Rough figures, taken from calculations and perturbed at random

| formula | symmetry | system | theory | result |
|---|---|---|---|---|
| 4H-SiC | - | complex of an interstitial O atom and a Sc-on-Si substitution | approximate hybrid DFT (HSE06) | (+/0) CTL above the VBM -0.4 eV |
| monoclinic HfO2 | P21/c | Ca on Hf's site next to Ta on Hf's site | approximate hybrid DFT (HSE06) | (2-/3-) CTL above the VBM 6 eV |